Estimates for ideal, clean interfaces

[ML-predicted r2SCAN+rVV10] Sc(0001) on Ga2O3(010) (β-gallia structure) (remark: this method failed a lab check: a work of adhesion's change between two substrates): interfacial cleavage energy = 4.2 J m-2
[ML-predicted r2SCAN+rVV10] Fd-3m YRh2(111) on P-6m2 ZrTe(10-11): work of separation (WoS) = 2.8 J m-2